Estimates, from a fitted model

# ML-estimated formation enthalpy [eV atom⁻¹]; ML-estimated modulus of rigidity [GPa]; ML-estimated melting temperature T_m [K]; ML-estimated highest zone-center phonon frequency [meV]; ML-estimated indentation hardness [HV]
Bi2Au = -0.02 18.9 680 15 180
Cu3O = -0.35 35.9 1300 66 300
RbNdF4 = -4.0 24.1 1300 47 160
MnNi2F = -1.0 55 1500 39 310
KDyO2 = -3.1 55 2200 58 400
NiH2SeO5 = -1.0 29.8 840 290 320
BrErO = -3.3 27.4 1700 65 280
BaV6S8 = -1.3 46.7 1800 49 440
FeAg2SnSe4 = -0.31 14.7 980 29 160
MgN2 = -0.31 42.4 1200 210 620
H2Se = -0.06 4.39 300 380 80
Cs4Ge = -0.17 3.04 580 15 49
orthorhombic VAu5 (space group Cmmm, orthorhombic) = -0.01 38.4 1200 24 210
Na4Hf3Se14 = -1.1 15.1 1000 31 150
K6I2AuClO15 = -1.1 13.7 780 120 160
ScCl2 = -2.2 15.2 1000 41 180
Cu2SiS4 = -0.52 22.2 1100 66 290
PdBr4 = -0.26 7.2 420 35 90
Sr2ZrRuO6 = -2.8 71 2300 98 1100
Cd2Bi6Se9S2 = -0.40 19.5 1000 27 90
SnTeF6 = -2.2 14.3 670 73 220
Rb4Ti2SbBr12Cl5 = -1.5 5.5 550 44 78
GaBiS3 = -0.60 18.6 1100 48 180
Sn14NO8 = -0.9 18.4 870 69 290
rhombohedral MgTaN2 (space group R-3m, rhombohedral) = -1.5 181 2700 79 2200
HTaO3 = -2.5 91 1400 240 900
Er2Ru2S7 = -1.3 53 1600 50 632
Ti7Sc3 = -0.05 38.0 1600 31 200
Sr2Pt3O8 = -1.5 42.8 1700 77 705
Mo1.6Pt0.4 = -0.09 98 2100 33 779
La2NbH5 = -0.59 38.6 1400 170 470
Sr5Ga6O14 = -2.7 42.5 1900 96 665